About these data: all values are estimated by a machine-learned model of the named method and are neither calculated nor measured. Some random noise has been added.

The ML-DFT-HSE06 data give the neutral-pair binding energy (positive when the pair is more stable than its separate neutral parts) for a single N atom replacing S directly beside W on the Mo sublattice in 1L molybdenum disulfide as 1.12 eV.
The work of adhesion (energy per area to part the interface into relaxed surfaces, leaving the impurity where the energy is lower) obtained with ML-DFT-r2SCAN for lead(001)/TiO2-ended cubic perovskite-structured strontium titanate (001) with O impurities at 7.4e14 cm⁻² between film and substrate (remark: not checked against measurements) is 0.2 J/m^2.
For one Hf atom in an interstitial position in the interfacial region of Er₃Si₅/germanium(110) (remark: an idealized interface), ML-DFT-r2SCAN gives the segregation energy (dopant energy at the best interface site minus that inside the semiconductor) as -2.23 eV.
ML-DFT-HSE06 binding energy (positive if they attract) (between neutral defects) for the N-Ta pair (N_i–Ta_i) in AlAs: 2.90 eV.
In ML-DFT-HSE06, the interstitial binding energy (relative to the existing neutral cluster and a distant neutral interstitial, positive if bound) associated with a single Au interstitial added to the dopant-decorated vacancy B2V in diamond-cubic Ge (Fd-3m) is 4.6 eV.
For the Ru interstitial at the germanium(110) face beneath a layer of copper dialuminide (relaxed from COD 9012196) (remark: an idealized interface), ML-DFT-r2SCAN gives the dopant segregation energy (positive if the dopant prefers the semiconductor interior to every interface site) as -4.0 eV.
In the case of the C-Pd pair (C_Si–Pdᵢ) in diamond cubic silicon (Fd3̄m, cubic), the binding energy (positive if they attract) (between neutral defects) from ML-DFT-HSE06 is about 0.6 eV.
Applied to the dopant-decorated vacancy Se2V in Si-I after capturing N at an interstitial site (remark: all defects neutral), ML-DFT-HSE06 gives the incremental interstitial binding energy as 2.7 eV.
Here the total complex binding energy (summed formation energies of the neutral constituents minus that of the neutral cluster) for a complex of one vacancy and two Si on adjoining lattice sites in diamond-cubic Ge (Fd3̄m, no. 227) is given by ML-DFT-HSE06 as -0.1 eV.
The predicted E_bind (isolated defects minus complex) for neutral pair from neutral constituents for a vacancy of O next to interstitial Fe in wurtzite BeO (P63mc), using ML-DFT-HSE06, is 2.9 eV.
The short answer is that the ML-DFT-r2SCAN relaxed separation work for the silver(001)-on-rutile-structured iridium oxide (100) interface carrying C at a dose of 2.4e14 cm^-2 (remark: not checked against measurements) is about 0.77 J/m^2.
Note on Al₃Sc(111) on rutile-structured iridium oxide (110) with 11.7 N atoms per square nanometre between them (remark: not checked against measurements): impurity-modified work of separation with ML-DFT-r2SCAN is about 3.59 J/m^2.
For the silicon–nitrogen complex (Si(As)–N(As)) in gallium monoarsenide, ML-DFT-HSE06 gives the binding energy (positive if bound) for neutral defects as 0.1 eV.
In the ML-DFT-HSE06 description of a pair made of substitutional Pd and substitutional Ba in Ge, the association energy (energy released on pairing) for neutral pair from neutral constituents is 1.60 eV.
Next is a substitutional In atom in the interfacial region of erbium monosilicide (CrB type)/silicon(110) (remark: an idealized interface), where ML-DFT-r2SCAN puts the segregation energy per dopant atom at about -0.52 eV.
ML-DFT-HSE06 puts the binding energy E_b (neutral defects, isolated defects minus complex) for a Mg–vacancy defect pair (Mg_{W}–Vac_{Se}) in 2H-WSe₂ at about 1.02 eV.
